Estimates for ideal, clean interfaces

Compound & Functional & Remark & Result \\
\hline
monoclinic Ni3Sn4(100) covered by tetragonal ZrSiS(001) & ML-predicted r²SCAN+rVV10 & - & separation work 1.54 J m-2 \\
cubic CoSi(111) covered by C15 LuIr2(111) & ML-predicted r²SCAN+rVV10 & - & separation work 4.03 J m-2 \\
trigonal CaCd2P2(10-11) covered by tetragonal PbTiO3(100) & ML-predicted r²SCAN+rVV10 & - & separation work 1.2 J m-2 \\
Tl(0001) on a bixbyite-structured Sc2O3(110) substrate & ML-predicted r²SCAN+rVV10 & this method failed a lab check: a work of adhesion's change between two substrates & ideal work of separation (W_sep) 0.58 J m-2 \\
cubic MgAu(110) covered by orthorhombic BaPd(010) & ML-predicted r²SCAN+rVV10 & - & separation work 1.13 J m-2 \\
rhombohedral CaGa2As2(11-20) covered by cubic TaC(100) & ML-predicted r²SCAN+rVV10 & this method failed a lab check: work of separation & separation work 1.12 J m-2 \\
Fm-3m Au(110) on R-3m RbErO2(10-14) & ML-predicted r²SCAN+rVV10 & this method failed a lab check: work of separation & separation work 0.88 J m-2 \\
La(001) on a TiO2(001) (brookite type) substrate & ML-predicted r²SCAN+rVV10 & this method failed a lab check: a work of adhesion's change between two substrates & ideal work of separation (W_sep) 2.07 J m-2 \\